Estimated by a model fitted to DFT

{"compound": "monoclinic Ga2O3", "system": "1NN complex of Ta on the Ga sublattice with one Mo atom in place of a host Ga atom", "method": "ML-estimated HSE06", "complex binding energy, Mo_Ga(+2) + Ta_Ga(+2) → Mo_Ga–Ta_Ga(+4) [eV]": -1.3}
{"compound": "α-quartz SiO2", "system": "Be_Si-Hf_Si pair", "method": "surrogate HSE06", "binding energy (positive if they attract) (between neutral defects) [eV]": 1.21}
{"compound": "Si", "system": "interstitial Cr atoms, q = +1, diamond-cubic", "method": "ML-estimated r2SCAN", "energy barrier for diffusion (excluding formation) [eV]": 0.86}
{"compound": "rock-salt MgO", "system": "Ti on Mg's site next to interstitial N", "method": "ML-predicted HSE06", "equilibrium binding energy at the conduction band's bottom [eV]": 0.6}
{"compound": "monoclinic HfO2", "system": "one Ag atom in place of a host Hf atom as a nearest neighbour of Be at a site normally held by Hf", "method": "ML-HSE06", "remark": "shallow levels aren't counted", "-3/-4 ionization level above the VBM [eV]": 2.51}
{"compound": "alpha-Al2O3", "space_group": "R-3c", "system": "complex of the Re_Al substitutional defect and a single S atom replacing O at nearest-neighbour separation", "method": "ML-predicted HSE06", "remark": "shallow levels aren't counted", "ε(+3/+2) above the valence band maximum [eV]": 1.3}
{"compound": "monoclinic ZrO2", "system": "K on Zr's site next to Ta on Zr's site", "method": "ML-HSE06", "binding energy for K_Zr(-1) + Ta_Zr(+1) → K_Zr–Ta_Zr(0) [eV]": 0.43}
{"compound": "4H-SiC", "system": "Si on C's site next to Sn on Si's site", "method": "ML-HSE06", "neutral-state association energy [eV]": -0.14}